These notes report only estimates from a machine-learned model of what the named methods would give, not calculations or measurements. Some random noise has been added.

In estimated r2SCAN+rVV10, the work of separation associated with a film of Sn(100) on Mo-ended Mo2B(001) (CuAl2 structure) with an amount of Ti equivalent to 0.75 ML at the interface (remark: this method has passed no lab check, and failed one on pairs that react) is 3.2 J/m2.
Estimated relaxed separation work (lower of the values for leaving the impurity on the film or on the substrate) for the CuPd(110)/α-cristobalite-type SiO2(111) boundary decorated with a sheet density of 1.9e14 Si atoms per cm² (remark: this method failed a lab check: a work of adhesion's change between two substrates) (estimated r2SCAN+rVV10): about 0.9 J/m².
Within the estimated HSE06 approximation, the defect-pair binding energy for a single Al interstitial in the first coordination shell of Ag on the Ge sublattice in Ge (remark: all defects neutral) takes the value about 2.6 eV.
The predicted incremental interstitial binding energy for Ge containing an interstitial Li atom attached to the dopant-decorated vacancy Be3V (remark: all defects neutral), using estimated HSE06, is about 1.7 eV.
The estimated HSE06 data give the pair binding strength (energy by which the neutral pair lies below its separate neutral constituents) for one O atom in place of a host Ge atom as a nearest neighbour of Ta on a host lattice site in Ge as 2.8 eV.
